# A fitted model's guesses for real and hypothetical materials (not simulated directly)

1. Ba2MgBi2 (Cmc21, No. 36): ML-r2SCAN and r2SCAN+rVV10 αe 35.7 Å³ per formula unit
2. Na5Ga2Sb3S10 (P1, No. 1): ML-r2SCAN and HSE06 αe 58.8 Å³ per formula unit
3. BaAg2GeS4 (Cm, No. 8): ML-DFT (r2SCAN) αe 28.9 Å³ per formula unit
4. HoBi2O4I (P1, No. 1): ML-DFT (r2SCAN) αe 22.2 Å³ per formula unit
5. HgMgS2 (I-42d, No. 122): ML-r2SCAN and r2SCAN+rVV10 αe 14.0 Å³ per formula unit
6. SrSeO4 (strontium selenate) (P-1, No. 2): ML-r2SCAN and r2SCAN+rVV10 αe 7.9 Å³ per formula unit
7. AmBi2FeO6 (R3, No. 146): ML-hybrid DFT (HSE06) αe 21.0 Å³ per formula unit
8. ScCl2 (scandium dichloride) (R3m, No. 160): ML-hybrid DFT (HSE06) αe 8.8 Å³ per formula unit